Calculated results with some random noise added

Within approximate r2SCAN, Be migration by the interstitial mechanism in GaSb (F-43m) (zinc-blende, charge +2) (remark: r2SCAN's barrier changed by +0.40 eV from the smaller supercell to the larger, so it may not be converged in the cell's size) is found to have a rate-limiting migration barrier (in all three dimensions) of 0.49 eV.
Migration of interstitial Ni in Y3Al5O12 (Ia-3d) (garnet, charge 0) was studied in approximate r2SCAN, where its energy barrier for diffusion (excluding formation) (in all three dimensions) equals 0.87 eV.
Interstitial calcium diffusion in SiGe (F-43m) (ordered zinc-blende, charge +2) was studied in approximate r2SCAN, where its energy barrier for diffusion (excluding formation) (in all three dimensions) equals 1.46 eV.
Within approximate HSE06, mobile interstitial Zr carrying total charge +2 in HfO2 (Pca21) (polar orthorhombic, unpaired electrons: 2) (remark: The search reached its limit of time before it had tried every likely hop, so a lower path is likelier than usual; r2SCAN's barrier changed by +0.51 eV from the smaller supercell to the larger, so it may not be converged in the cell's size; If the spin changes on the way, to 0 unpaired electrons, the barrier in r2SCAN could be as low as 2.00 eV; If the spin changes on the way, to 0 unpaired electrons, the barrier in HSE06 could be as low as 2.05 eV) is found to have a hopping barrier for long-range diffusion (within the (0 1 0) plane) of 2.92 eV.
Within approximate r2SCAN, the +2 state of diffusing Pd interstitials in HfSiO4 (zircon-type) is found to have an energy barrier for diffusion (excluding formation) (along [0 0 1]) of 0.87 eV.
Within approximate r2SCAN, diffusing Pd interstitials [0] in GeO2 (P3121) (α-quartz) is found to have a hopping barrier for long-range diffusion (along [0 0 1]) of 0.48 eV.
The +3 state of the La interstitial in Ga2O3 (C2/m) (β-phase) was studied in approximate r2SCAN (remark: r2SCAN's barrier changed by +0.32 eV from the smaller supercell to the larger, so it may not be converged in the cell's size; In r2SCAN a form with the displaced host atom further from the guest, or the host further rearranged, lies up to 0.8 eV below the lowest compact form; The r2SCAN search in 90 sites also met a path whose top is at only about 1.1 eV), where its migration barrier (along [0 1 0]) equals 1.52 eV.
Within approximate r2SCAN, Cl_O + V_O complex, q = +1 in litharge-type SnO is found to have a migration barrier (within the (0 0 1) plane) of 2.17 eV.
Within approximate r2SCAN, S migration by the vacancy mechanism in AlAs (F-43m) (zinc-blende, on As's site, paired with a vacancy of As, charge -2) is found to have a migration barrier (in all three dimensions) of 3.32 eV.
Pd in interstitial configuration, q = 0 in wurtzite AlN was studied in approximate r2SCAN, where its migration enthalpy (within the (0 0 1) plane) equals 1.13 eV.
Within approximate r2SCAN, the 0 state of O_int in MoS2 (bulk 2H) is found to have a diffusion barrier (within the (0 0 1) plane) of 1.14 eV.
Within approximate r2SCAN, the Mn_Co–V_Co complex in Co (hcp) is found to have a migration energy (in all three dimensions) of 1.1 eV.
Within approximate r2SCAN, mobile interstitial O, q = 0 in bulk hexagonal BN is found to have a migration barrier (within the (0 0 1) plane) of 0.54 eV.
Within approximate r2SCAN, migration of interstitial potassium in GaP (F-43m) (zinc-blende, charge +1) is found to have a migration enthalpy (in all three dimensions) of 0.66 eV.
Interstitial F in ZrN (rock-salt) was studied in approximate r2SCAN, where its migration barrier (in all three dimensions) equals 1.52 eV.
Within approximate r2SCAN, H_i^-1 in MgO (Fm-3m) (rock-salt) is found to have a kinetic barrier to long-range diffusion (in all three dimensions) of 1.12 eV.